Crystal & Theory & Electron barrier [eV] \\
\hline
Tl(0001)/fluorite-structured SrF₂(110) interface & ML-r²SCAN+rVV10 with HSE06 band edges & 3.55 \\